Estimates for ideal, clean interfaces

Q: What does surrogate r²SCAN+rVV10 give for Mg(10-10) on a ThIr5(10-10) substrate?
A: The work of separation is 3.57 J/m².

Q: What does surrogate r²SCAN+rVV10 give for R-3m Pt2Te3(0001) on Cmcm TiSi2(021)?
A: The work of separation is 0.75 J/m².

Task: estimate the surrogate r²SCAN+rVV10 result for Al(110) on a MgAu(111) substrate.
Answer: work of separation 2.22 J/m²

Q: What does surrogate r²SCAN+rVV10 give for Mo3Ge(100) on a Nb3Se4(10-10) substrate?
A: The work of separation is 2.34 J/m².

Q: What does surrogate r²SCAN+rVV10 give for Pt(100) on a Pt2Ge(10-10) substrate?
A: The work of separation is 3.76 J/m².

Task: estimate the surrogate r²SCAN+rVV10 result for P-6m2 LiPd(10-10) on Fm-3m CsF(100) (remark: this method failed a lab check: work of separation).
Answer: work of separation 0.71 J/m²

Task: estimate the surrogate r²SCAN+rVV10 result for SiS2(100) on a Pr2O2S(0001) substrate.
Answer: work of separation 0.22 J/m²

Q: What does surrogate r²SCAN+rVV10 give for SrTl(100) on a WN(0001) substrate?
A: The work of separation is 3.88 J/m².

Task: estimate the surrogate r²SCAN+rVV10 result for BaAg5(11-21) on a tetragonal MoO2(101) substrate.
Answer: work of separation 1.49 J/m²

Task: estimate the surrogate r²SCAN+rVV10 result for V2AlC(0001) on a VTc(110) substrate.
Answer: work of separation 5.53 J/m²

Q: What does surrogate r²SCAN+rVV10 give for Sr2TiO4(001) on a BaTe3(001) substrate?
A: The work of separation is 0.35 J/m².

Task: estimate the surrogate r²SCAN+rVV10 result for TlBiS2(10-11) on a BaSe3(100) substrate.
Answer: work of separation 0.62 J/m²